Throughout this document, values are a machine-learned model's estimates of what the named functional would produce, not calculations or measurements. Some random noise has been added.

Note that the ML-estimated r2SCAN+rVV10 relaxed interfacial work of separation for Cu(001) deposited over an amount of H equivalent to 0.92 ML on rock salt-type TiC(110) (remark: this method has passed no lab check, and failed one on pairs that react) is 1.5 J/m².
For a film of Cu(111) on Co2Si-type Ni2Si(210) with 1.3e15 atoms/cm² of H at the interface (remark: this method has passed no lab check, and failed one on pairs that react), we find the ML-estimated r2SCAN+rVV10 separation energy per unit area (after relaxation, impurity kept on the side that minimizes the energy) to be 1.9 J/m².
The short answer is that the ML-estimated HSE06 defect-pair binding energy for a complex of a single Bi atom replacing As and Sc on the Ga sublattice at nearest-neighbour separation in GaAs (remark: all defects neutral) is -0.2 eV.
For a system consisting of the ZrRh3 (relaxed from COD 1539035)/Si(001) heterointerface hosting a substitutional N atom (remark: an idealized interface), the ML-estimated r2SCAN segregation energy per atom (most stable interface position minus a position inside the semiconductor) is about -3.0 eV.
Question: For a single Ga atom replacing Ge sitting between the ScCu2Ga film and the Ge(001) surface (remark: an idealized interface), what is the bulk-to-interface transfer energy (dopant energy at the best interface site minus that in the semiconductor) in ML-estimated r2SCAN? Answer: -0.35 eV.
In the ML-estimated HSE06 description of the nearest-neighbour pair of the Ru_i defect and an extra Cr atom between lattice sites in SiGe, ordered as zinc blende (the real alloy is random), the binding energy (drop in energy from two distant neutral defects to one neutral pair) is 1.2 eV.
When Ir(001) bonded to IrO2(110) (rutile structure) with B impurities at 1.4e15 cm⁻² in between (remark: this method has passed no lab check, and failed one on pairs that react) is treated with ML-estimated r2SCAN+rVV10, the film-substrate work of separation (including relaxation, with the impurity remaining on the surface where it is more stable) is 3.26 J/m2.
In the case of La2O3 with the Ta-on-La substitution sitting right next to an extra Ru atom between lattice sites, the neutral binding energy (referenced to the two isolated neutral defects, positive if pairing is favoured) from ML-estimated HSE06 is 1.77 eV.
System: the nearest-neighbour pair of Br substituting for O and an empty Zn lattice site in ZnO; functional: ML-estimated HSE06; defect-pair binding energy (all species neutral, positive for attraction): 3.3 eV.
Question: For the Mg(0001)-on-β-YF3-type YF3(010) interface carrying Cl impurities at 1.3e15 cm⁻² (remark: this method failed a lab check: a work of adhesion's change between two substrates), what is the work of separation after relaxation in ML-estimated r2SCAN+rVV10? Answer: about 0.35 J/m².
Question: For Ru(0001) in contact with Zr-ended CaZrO3(010) (orthorhombic perovskite structure) across an interface containing N at a dose of 4.2e14 cm^-2 (remark: this method failed a lab check: a work of adhesion's change between two substrates), what is the relaxed work of separation in ML-estimated r2SCAN+rVV10? Answer: 1.1 J/m².
Within the ML-estimated HSE06 approximation, the neutral complex binding energy for a single H interstitial adjacent to one As atom in place of a host F atom in CaF2 (Fm-3m) takes the value 4.94 eV.
The ML-estimated r2SCAN+rVV10 result for the impurity-modified work of separation of the Nb(110)/TiAl-ended Ti3AlN(111) (antiperovskite structure) interface with N at 13.7 atoms per nm² (remark: this method has passed no lab check, and failed one on pairs that react) is about 4.47 J/m2.
The predicted relaxed separation work for Sn(100) deposited over 7.2e14 Cl atoms per square centimetre on B-ended ScB2(0001) (aluminium diboride structure) (remark: this method has passed no lab check, and failed one on pairs that react), using ML-estimated r2SCAN+rVV10, is 0.50 J/m².
The binding energy (neutral pair relative to its separate neutral parts, positive if bound) that ML-estimated HSE06 assigns to Ge containing an interstitial Ta atom and an interstitial Mn atom as nearest neighbours is about 2.04 eV.
At the ML-estimated r2SCAN level, the segregation energy for S at a site normally held by Si at the buried interface of amorphous Dy0.9Si0.1O1.55-covered SiGe(001) (remark: an idealized interface; a learned potential made the glass) is -0.96 eV.
